Approximate values from a learned model for known or invented materials

Task: estimate the ML-r2SCAN meta-GGA result for CaYAu4Zn2 [P4/mmm].
Answer: interband contribution to ε2 at 2 eV 8.0

Task: estimate the ML-r2SCAN meta-GGA result for rhombohedral intermetallic Sc4Pd2Ag [No. 166].
Answer: interband contribution to ε2 at 1.5 eV 13.7